Estimates, from a fitted model

For each compound: ML-estimated band gap [electron-volts]; ML-estimated compression modulus [GPa]; ML-estimated thermal conductivity [W/(m K)]; ML-estimated indentation hardness [GPa]; ML-estimated low-frequency dielectric constant
CsSnI2.34Cl0.66 1.5 15 0.419 0.47 29.0
orthorhombic CeInS3 (Pnma) 1.2 70 1.06 2.8 20.6
In15Ag3As10O13 0.9 80 1.99 4.2 20.5
RbAg5(PSe4)2 1.8 34 0.241 1.3 10.2
cubic Al0.85Ga0.15As0.66Sb0.34 (F-43m) 1.7 68 11.5 5.1 11.5
V0.04Ti0.96Se2 0.08 38 3.40 1.5 62
GdFeGe2O7 2.7 130 3.38 7.9 13.0
HTaS2O7 4.5 25 2.35 3.3 12.4